Machine-learning estimates (not calculations)

When Rh5Nb2IrB2 in Cmmm is calculated with ML-r2SCAN, the estimated E_g is 0.00 eV.
When Er migration by the vacancy mechanism in K2Er2Te5S3 in Pnma (charge: 1, path: the easiest) is calculated with ML-r2SCAN on a learned potential's paths, the E_m is 1.43 eV.